# Approximate values from a learned model for real and hypothetical materials (not simulated directly)

ML-DFT (r2SCAN) run on hexagonal NbVInC (niobium vanadium indium carbide) in P63mc, (10-12) slab finished: electron work function = 3.75 eV